Values estimated by a neural network for real and hypothetical materials (not simulated directly)

[ML-r²SCAN] CaAl2 intermetallic [Imma]: mean linear thermal expansion at 300 K = 14.5 ppm/K
[ML-r2SCAN+rVV10] ordered GaAs0.25P0.75 [P-43m]: mean linear thermal expansion at 300 K = 5.4 ppm/K